ML estimates (not simulated directly)

With an ML model of the study of a defect (r2SCAN+rVV10, against HSE06's band edges), we obtain for the Cl interstitial (Cl_i) in BiIn3S4 (space group Cc) (remark: further charges may be stable) a defect formation energy for a midgap Fermi level, minimized over the allowed atomic chemical potentials of 0.7 eV. With ML-r2SCAN+rVV10 with HSE06 band edges, we obtain for the Se vacancy (V_Se) in yttrium(III) selenide (space group Fddd) (growth conditions giving the lowest defect formation energy) (remark: further charges may be stable) a formation energy with the Fermi level at midgap of 0.9 eV. With ML-r2SCAN+rVV10 with HSE06 band edges, we obtain for a N-for-Se substitution (N_Se) in Sr2GeSe4 (space group Ama2) (growth conditions giving the lowest defect formation energy) (remark: further charges may be stable) a formation energy with the Fermi level at midgap of 2.8 eV. Calculations on an As-for-N substitution (As_N) in ZrTaN3 (space group Pnma) with an ML model of the study of a defect (r2SCAN, against HSE06's band edges) (remark: further charges may be stable) yield a defect formation energy for a midgap Fermi level, minimized over the allowed atomic chemical potentials of 3.2 eV.